Approximate values from a learned model (not calculations)

ML-r²SCAN+rVV10 with HSE06 band edges run on titanium dioxide (100) [P42/mnm] with a strontium cyanamide (01-12) overlayer finished: valence offset (film less substrate) = 1.27 eV
ML-r²SCAN+rVV10 with HSE06 band edges run on boron carbide (010) with a zirconium disulfide (0001) overlayer finished: valence offset (film less substrate) = 0.35 eV
ML-r²SCAN+rVV10 with HSE06 band edges run on tungsten diselenide (0001) with a calcium fluoride (111) overlayer, fit 2 finished: valence offset (film less substrate) = -4.58 eV
ML-r²SCAN+rVV10 with HSE06 band edges run on silver pertechnetate (001) with a BiGaO3(001) overlayer finished: valence offset (film less substrate) = 0.69 eV
ML-r²SCAN+rVV10 with HSE06 band edges run on Pnnm InS(100) on Pa-3 RuS2(100) finished: valence offset (film less substrate) = -0.46 eV
ML-r²SCAN+rVV10 with HSE06 band edges run on zirconium triselenide (001) with a germanium monosulfide (001) overlayer finished: valence offset (film less substrate) = 0.43 eV
ML-r²SCAN+rVV10 with HSE06 band edges run on Ca2In2O5(100) [Ima2] with a chromium nitride (100) overlayer finished: valence offset (film less substrate) = 0.13 eV
ML-r²SCAN+rVV10 with HSE06 band edges run on copper indium oxide (01-12) with a scandium nitride (100) overlayer finished: valence offset (film less substrate) = 0.57 eV